At the ML-r2SCAN with HSE06 band edges level, ZnS(001) with a RuGa overlayer (remark: this method failed a lab check) shows a Schottky barrier to the conduction band of 1.44 eV.

At the ML-r2SCAN with HSE06 band edges level, c-BN(001) with an AuAl2 overlayer (remark: this method failed a lab check) shows a Schottky barrier to the conduction band of 2.73 eV.

At the ML-r2SCAN with HSE06 band edges level, diamond(001) with a ScRh3 overlayer (remark: this method failed a lab check) shows a Schottky barrier to the conduction band of 4.19 eV.

At the ML-r2SCAN with HSE06 band edges level, Si(001) with a ScH2 overlayer (remark: this method failed a lab check) shows a Schottky barrier to the conduction band of 0.12 eV.

According to ML-r2SCAN with HSE06 band edges, β-Ga2O3(001) with a LaS overlayer (remark: this method failed a lab check) has a Schottky barrier to the conduction band of -0.02 eV.

At the ML-r2SCAN with HSE06 band edges level, CoZn13 on Si(111), with segregated Ge (remark: this method failed a lab check) shows a Schottky barrier to the conduction band of 0.56 eV.

According to ML-r2SCAN with HSE06 band edges, InP(001) with a Sc3CoC4 overlayer (remark: this method failed a lab check) has a Schottky barrier to the conduction band of 0.15 eV.

At the ML-r2SCAN with HSE06 band edges level, YGa6 on AlGaSb2(110) (remark: this method failed a lab check) shows a Schottky barrier to the conduction band of 0.40 eV.